Calculated results with some random noise added

approximate HSE06 predicts that the nearest-neighbour pair of the N-on-Si substitution and a single Zn atom replacing Si in silicon (remark: at or just beyond a band edge in HSE06) has a transition level above valence band (+1/0) of -0.23 eV.

approximate HSE06 predicts that the Ti-on-Hf substitution in the first coordination shell of one O atom in an interstitial position in ferroelectric orthorhombic HfO2 has a E(+2/0) − E_VBM of 1.43 eV.

approximate HSE06 predicts that a nearest-neighbor pair of an extra, interstitial F atom and substitutional P on the Si sublattice in alpha-quartz SiO2 (P3221) (remark: P_Si–F_i(0) is lower with its parts further apart; F_i can rearrange into a lower defect) has a binding energy with pair and constituents neutral of 4.77 eV.